crystal & symmetry & theory & estimated electronic band gap [eV] \\
\hline
C14H16FeS2O6 & P-1, triclinic & ML-r2SCAN+rVV10 & 1.97 \\
V8Cr3O8 & Cmmm & ML-r2SCAN meta-GGA & 0.00 \\
AuTi2O3F6 & Cm, monoclinic & ML-r2SCAN meta-GGA & 0.90 \\
ZnOBr & Pmmm, orthorhombic & ML-r2SCAN meta-GGA & 1.03 \\
Mg5AlAg4 & P4/mmm, tetragonal & ML-r2SCAN meta-GGA & 0.00 \\
YMgFeO4 & P21/c, monoclinic & ML-r2SCAN meta-GGA & 1.70 \\
W6PdSi & Pm-3, cubic & ML-r2SCAN meta-GGA & 0.00 \\
Y6Cu2Zn & Immm & ML-r2SCAN meta-GGA & 0.00 \\